| compound | theory | remark | work of separation [J/m²] |
|---|---|---|---|
| P-4m2 AlInP2(112) [zincblende (110)] on Pbcn CaNb2O6(100) | ML-r²SCAN+rVV10 | this method failed a lab check | 0.75 |
| Pb2ZrTiO6(110) [I4mm] [perovskite (100)]/Ag3AsSe3(11-20) [R3c] | ML-r²SCAN+rVV10 | this method failed a lab check | 0.69 |
| I4/mmm MoSi2(110) on R-3m La2GeI2(0001) | ML-r²SCAN+rVV10 | this method failed a lab check | 0.48 |
| P-3m1 Sc2C(0001) on I4/m Nb5Se4(110) | ML-r²SCAN+rVV10 | this method failed a lab check | 2.12 |
| Pm-3m KMgF3(100) on Pnma MoO3(100) | ML-r²SCAN+rVV10 | this method failed a lab check | 0.28 |
| Pm-3m LaMg(110) on Fm-3m Be2C(111) | ML-r²SCAN+rVV10 | this method failed a lab check | 1.11 |
| Gd2Sn2O7(110) [Fd-3m]/CuInSe2(110) [I-42d] | ML-r²SCAN+rVV10 | this method failed a lab check | 0.68 |
| Bi2O2Se(103) [I4/mmm]/MoS2(0001) [R3m] | ML-r²SCAN+rVV10 | this method failed a lab check | 0.37 |
| NiBr2(0001) [R-3m]/ThSiO4(100) [I41/amd] | ML-r²SCAN+rVV10 | this method failed a lab check | 0.29 |
| MoP(0001) [P-6m2]/Nb3B2(100) [P4/mbm] | ML-r²SCAN+rVV10 | this method failed a lab check | 5.34 |
| CuAu(110) [P4/mmm]/BiOF(001) [P4/nmm], fit 2 | ML-r²SCAN+rVV10 | this method failed a lab check | 0.62 |
| Ba4As2O(001) [I4/mmm]/RbBr(110) [Fm-3m] | ML-r²SCAN+rVV10 | this method failed a lab check | 0.40 |
| R-3 Ba2BiSbO6(10-14) on P42/mnm TiO2(100) | ML-r²SCAN+rVV10 | this method failed a lab check | 1.44 |
| OsP2(101) [Pnnm]/Ga2AsP(112) [P-4m2] [zincblende (110)] | ML-r²SCAN+rVV10 | this method failed a lab check | 1.74 |
| ScNi2(110) [Fd-3m]/Ba4As2O(101) [I4/mmm] | ML-r²SCAN+rVV10 | this method failed a lab check | 1.69 |
| ZrN(100) [Fm-3m]/AgAlTe2(103) [I-42d] | ML-r²SCAN+rVV10 | this method failed a lab check | 1.14 |
| CuInS2(110) [I-42d]/SiGe(110) [F-43m] | ML-r²SCAN+rVV10 | this method failed a lab check | 1.98 |
| HfSiS(001) [P4/nmm]/Cu2O(111) [Pn-3m] | ML-r²SCAN+rVV10 | this method failed a lab check | 0.94 |
| P42/mnm IrO2(110) on Fd-3m Co3O4(100) | ML-r²SCAN+rVV10 | this method failed a lab check | 3.01 |
| Co2AlSi2(11-20) [P-3m1]/RbF(100) [Fm-3m] | ML-r²SCAN+rVV10 | this method failed a lab check | 0.42 |
| LaTe(100) [Fm-3m]/InAs(110) [F-43m], fit 2 | ML-r²SCAN+rVV10 | this method failed a lab check | 0.99 |
| P63/mmc Lu(10-10) on Pnma ScAlO3(110) | ML-r²SCAN+rVV10 | this method failed a lab check | 2.38 |
| YF3(101) [Pnma]/CsAuCl3(001) [I4/mmm] | ML-r²SCAN+rVV10 | this method failed a lab check | 0.33 |
| Cu(100) [Fm-3m]/InSe(0001) [P-6m2] | ML-r²SCAN+rVV10 | this method failed a lab check | 0.81 |
| Rh(100) [Fm-3m]/BaTiO3(100) [P4mm] | ML-r²SCAN+rVV10 | this method failed a lab check | 2.27 |
| ThNiSn(110) [F-43m]/MoC(10-10) [P-6m2] | ML-r²SCAN+rVV10 | this method failed a lab check | 3.40 |
| LaOF(101) [P4/nmm]/RbErS2(0001) [R-3m] | ML-r²SCAN+rVV10 | this method failed a lab check | 0.23 |
| SrCaSn(101) [Pnma]/Na3P(0001) [P63/mmc] | ML-r²SCAN+rVV10 | this method failed a lab check | 0.80 |
| Pnma SnSe(100) on P63/mmc WS2(0001) | ML-r²SCAN+rVV10 | this method failed a lab check | 0.34 |
| LaSb(100) [Fm-3m]/RbF(100) [Fm-3m], fit 2 | ML-r²SCAN+rVV10 | this method failed a lab check | 0.44 |
| TiAl3(112) [I4/mmm]/SnO2(100) [P42/mnm], fit 2 | ML-r²SCAN+rVV10 | this method failed a lab check | 3.02 |
| ScAl3(110) [Pm-3m]/TbN(100) [Fm-3m] | ML-r²SCAN+rVV10 | this method failed a lab check | 1.70 |